Approximate values: calculated results with some random noise added.

The table lists the approximate PBE0 transition level above valence band (+3/-1) for a nearest-neighbor In<sub>Sn</sub>–N<sub>O</sub> pair in rutile tin dioxide as 1.77 eV.
If you need the transition level above valence band (+3/+2) for a nearest-neighbor C<sub>O</sub>–Ga<sub>In</sub> pair in bixbyite indium oxide, approximate HSE gives about 2.24 eV.
Evaluating the transition level above valence band (-1/-3) for a nearest-neighbor v<sub>Ga</sub>–v<sub>O</sub> pair in beta-gallium oxide (C2/m) (remark: v_Ga–v_O can rearrange into a lower defect; at or just beyond a band edge in HSE06) with approximate HSE gives about 4.44 eV.
Question: For a nearest-neighbor Ti<sub>Hf</sub>–Zr<sub>Hf</sub> pair in baddeleyite-type hafnium oxide, what is the transition level above valence band (-1/-2) in approximate r²SCAN? Answer: about 4.8 eV.
The predicted transition level above valence band (+2/+1) for a nearest-neighbor Ca<sub>Al</sub>–H<sub>i</sub> pair in α-alumina, using approximate PBE0, is about 0.7 eV.
Modelling a nearest-neighbor La<sub>Hf</sub>–Cu<sub>i</sub> pair in monoclinic hafnium oxide with approximate PBE0, one finds that the transition level above valence band (+1/0) is 2.8 eV.
As for a nearest-neighbor P<sub>Ge</sub>–Y<sub>Ge</sub> pair in quartz-type germanium dioxide, the transition level above valence band (+1/0) with approximate HSE comes out at about 0.88 eV.
We consider a nearest-neighbor Si<sub>Hf</sub>–O<sub>i</sub> pair in o-hafnium oxide (Pca2<sub>1</sub>), for which the approximate PBE0 transition level above valence band (+2/+1) is about 1.49 eV.
Question: For Sb on Si's site next to a vacancy of Ge in zinc-blende SiGe (F-43m, an ordered alloy) (remark: Sb_Si–v_Ge(-1) can rearrange into a lower defect; Sb_Si–v_Ge(-2) can rearrange into a lower defect; Sb_Si–v_Ge can rearrange into a lower defect), what is the transition level above valence band (-1/-2) in approximate r²SCAN? Answer: about 0.86 eV.
Question: For a nearest-neighbor N<sub>O</sub>–Ta<sub>Zr</sub> pair in baddeleyite (zirconia) (remark: N_O–Ta_Zr(+6) may not be converged), what is the transition level above valence band (+6/+5) in approximate PBE0? Answer: about 0.76 eV.
The transition level above valence band (+1/0) obtained with approximate r²SCAN for a nearest-neighbor La<sub>Al</sub>–v<sub>O</sub> pair in corundum (alumina) is 4.4 eV.
Applied to a nearest-neighbor Si<sub>Zr</sub>–v<sub>O</sub> pair in monoclinic zirconia (P2<sub>1</sub>/c), approximate r²SCAN gives the transition level above valence band (+2/0) as 3.42 eV.
We report the approximate HSE transition level above valence band (-2/-4) for a nearest-neighbor v<sub>La</sub>–H<sub>i</sub> pair in hexagonal lanthanum oxide (P-3m1) as 4.3 eV.
Entry for Sr on Hf's site next to Ta on Hf's site in HfZrO4 (Pc, an ordered alloy) (remark: the host may rearrange around Sr_Hf–Ta_Hf(+1)): approximate PBE0 transition level above valence band (+1/-1) = 1.6 eV.
